Every entry in this file is a machine-learned estimate of what the listed functional would return, not a calculated or measured result. Some random noise has been added.

Method: estimated HSE06; property: defect-pair binding energy; structure: Si (Fd-3m) with an extra Ag atom between lattice sites sitting right next to a substitutional Mn atom (remark: all defects neutral); value: 1.9 eV.
The predicted neutral-state binding energy for the 1NN complex of Sc at a site normally held by Si with interstitial Mn in SiGe (F-43m), using estimated HSE06, is 1.8 eV.
The estimated HSE06 functional places the binding energy for interstitial Ru immediately neighbouring H at an interstitial site in SiGe (remark: all defects neutral) at 1.5 eV.
What does estimated HSE06 give for the binding energy (drop in energy from two distant neutral defects to one neutral pair) of a pair of adjacent defects in SiGe comprising W at an interstitial site and one Mn atom in place of a host Ge atom? about 2.64 eV.
Applied to Ba on the Ge sublattice and substitutional Ga on the Si site in adjacent positions in the SiGe, ordered as zinc blende (the real alloy is random) lattice, estimated HSE06 gives the binding energy (neutral pair relative to its separate neutral parts, positive if bound) as 0.9 eV.
Property: defect binding energy (pair and separate parts all uncharged, positive means bound); system: substitutional F on the Si site directly beside B at an interstitial site in SiGe; estimated HSE06 value: 3.91 eV.
The entry for Ge containing the Mo-on-Ge substitution and the Mn interstitial as nearest neighbours records the estimated HSE06 pair stabilization energy (energy saved by combining two neutral defects into a neutral complex) as 2.64 eV.
The table lists the estimated HSE06 trap binding energy (last interstitial only, all species neutral, positive if trapped) for the Cu interstitial added to a cluster of two Sn substituted next to a vacancy in silicon as about 3.01 eV.
The short answer is that the estimated HSE06 interstitial-to-cluster binding energy for a vacancy with one P on neighbouring lattice sites in germanium after capturing interstitial Fe (remark: all defects neutral) is 3.8 eV.
Property: defect-pair binding energy; system: a pair of adjacent defects in SiGe (F-43m) comprising the Na-on-Ge substitution and a single Mg atom replacing Si (remark: all defects neutral); estimated HSE06 value: 2.1 eV.
Checked the estimated HSE06 pair binding energy (energy of the isolated neutral defects minus that of the neutral pair) for Pt on a host lattice site and substitutional Ca on the Ge site side by side in Ge and got 1.23 eV.
Within the estimated HSE06 approximation, the defect-defect binding energy for a complex of a substitutional Zr atom and the H_i defect at nearest-neighbour separation in silicon (remark: all defects neutral) takes the value 1.3 eV.
Within estimated HSE06, the defect-pair binding energy (all species neutral, positive for attraction) for substitutional O on the Si site and Ta occupying one Si site on neighbouring sites in silicon comes to about 2.8 eV.
Density functional theory with estimated HSE06 puts the pairwise binding energy for the first-neighbour pair formed by an interstitial Ti atom and Ca on a host lattice site in Si (remark: all defects neutral) at about 2.61 eV.
According to estimated HSE06, the defect binding energy (pair and separate parts all uncharged, positive means bound) for the first-neighbour pair formed by substitutional W on the Ge site and interstitial Ta in Ge (Fd-3m) equals 2.39 eV.
For Ru at an interstitial site bound to a single N3V defect in germanium, the sequential binding energy (energy with which the preformed neutral cluster holds one further neutral interstitial) at the estimated HSE06 level of theory is 1.3 eV.
